Estimated by a model fitted to DFT

According to estimated r2SCAN+rVV10, P4/mmm FePt(101) on Fm-3m K2O(110) (remark: this method failed a lab check: work of separation) has an ideal work of separation (W_sep) of 0.8 J/m^2.
At the estimated r2SCAN+rVV10 level, P4/mmm CuAu(101) on P6/mmm SrPd5(10-10) shows an ideal work of separation (W_sep) of 2.9 J/m^2.
At the estimated r2SCAN+rVV10 level, Pm-3m TiRu(111) on P213 PtAl(111) shows an ideal work of separation (W_sep) of 4.2 J/m^2.
According to estimated r2SCAN+rVV10, Ru2B3(10-12) (P63/mmc) on a lanthanum monotelluride (100) (Fm-3m) substrate has an ideal work of separation (W_sep) of 2.5 J/m^2.
According to estimated r2SCAN+rVV10, hafnium(0001) (P63/mmc) on a hafnium ditelluride (0001) (P-3m1) substrate has an ideal work of separation (W_sep) of 1.6 J/m^2.
According to estimated r2SCAN+rVV10, molybdenum mononitride (11-20) (P63mc) on a barium magnesium tungstate (111) (Fm-3m) substrate (remark: this method failed a lab check: work of separation) has an ideal work of separation (W_sep) of 2.1 J/m^2.
At the estimated r2SCAN+rVV10 level, Hf3Ge2(100) (P4/mbm) on a rubidium auride (100) (Pm-3m) substrate (remark: this method failed a lab check: work of separation) shows an ideal work of separation (W_sep) of 1.5 J/m^2.
According to estimated r2SCAN+rVV10, V2B3(010) (Cmcm) on a ScNi2(100) (Fd-3m) substrate has an ideal work of separation (W_sep) of 4.5 J/m^2.